Estimated by a model fitted to DFT

According to ML-r2SCAN+rVV10, the RuAl (110)–AlN (11−20) interface (remark: this method failed its lab check) has a work of separation of 2.4 J/m². At the ML-r2SCAN+rVV10 level, Fm-3m Al(111) on Pm-3m NdZn(100) shows a work of separation of 2.28 J/m². At the ML-r2SCAN+rVV10 level, α-Ti3AlC2 (0001) grown on hexagonal Hf (10-10) shows a work of separation of 3.81 J/m². At the ML-r2SCAN+rVV10 level, hexagonal Nb2AlC (10-10) grown on cubic AlP (110) (remark: this method failed a lab check: work of separation) shows a work of separation of 1.26 J/m².